Machine-learning estimates, not calculations

crystal  theory  remark  work of separation (WoS) [J/m^2]
Ti-terminated TiB2(0001) with a Hf(0001) overlayer  ML-r2SCAN+rVV10  this method has passed no lab check, and failed one on pairs that react  4.44